{"compound": "TlPbBeCl5", "space_group": "C2/c", "method": "ML-r²SCAN+U+rVV10", "electron effective mass [mₑ]": 1.11}
{"compound": "LaH2 on CdTe(001)", "method": "ML-DFT (r2SCAN)", "interfacial energy [J/m^2]": -1.08}
{"compound": "trigonal Cd1 Hg1 Pd4 Y1", "space_group": "P-3m1", "method": "ML-DFT (r2SCAN)", "bulk elastic modulus [GPa]": 119}
{"compound": "Ta76H24 glass (1.953 g/cm3)", "method": "ML-DFT (r2SCAN)", "remark": "a learned potential made the glass", "DC dielectric constant": 17.1}
{"compound": "monolayer SnS2 on Ag(100)", "method": "ML-r²SCAN+rVV10 with HSE06 band edges", "remark": "this method failed a lab check", "electron Schottky barrier [eV]": 0.15}
{"compound": "tetragonal Al2 Ga6 La3 Ta4 Zn6", "space_group": "P4mm", "method": "ML-DFT (r2SCAN)", "remark": "without LO-TO splitting", "maximum zone-center phonon frequency (no LO-TO splitting) [cm-1]": 304}
{"compound": "In0.125Al0.0625Ga0.8125Sb/indium arsenide, pseudomorphic on GaSb(001)", "method": "ML-HSE06 + SOC", "remark": "this method failed a lab check", "electron barrier from In0.125Al0.0625Ga0.8125Sb into InAs [eV]": -0.88}
{"compound": "rhombohedral N1 Sc3 Y1", "space_group": "R-3c", "method": "ML-DFT (r2SCAN)", "plasma energy ħω_p [eV]": 2.05}
{"compound": "70SrO·30SiO2 glass", "method": "an ML model of a learned potential", "mass density [g/cm³]": 4.01}
{"compound": "(01-1) triclinic C6H18N8O6S2 surface", "space_group": "P-1", "system": "from the bulk band edges", "method": "ML-hybrid DFT (HSE06)", "E_vac − E_VBM [eV]": 6.46}
{"compound": "tetragonal C3 Ti1 V2", "space_group": "I41/amd", "method": "ML-DFT (r2SCAN)", "estimated E_g [eV]": 0.00}
{"compound": "hexagonal C2 Sb1 Sn1 V4", "space_group": "P-6m2", "method": "ML-DFT (r2SCAN)", "formation enthalpy [eV atom⁻¹]": -0.36}
{"compound": "monoclinic Ag1 Zn4", "space_group": "C2/m", "method": "ML-DFT (r2SCAN)", "estimated E_g [eV]": 0.00}
{"compound": "(130) orthorhombic Ga3 In3 Mg1 Ti4 Zn1 surface", "space_group": "Cmmm", "method": "ML-DFT (r2SCAN)", "surface energy γ [J/m^2]": 1.27}
{"compound": "(001) triclinic O1 Se1 Tc1 surface", "space_group": "P-1", "method": "ML-DFT (r2SCAN)", "E_vac − E_VBM [eV]": 5.50}
{"compound": "InTaO4", "space_group": "Pnc2", "system": "Ta on In's site", "method": "ML-hybrid DFT (HSE06)", "remark": "further charges may be stable", "ε(0/-1) − E_v [eV]": 4.85}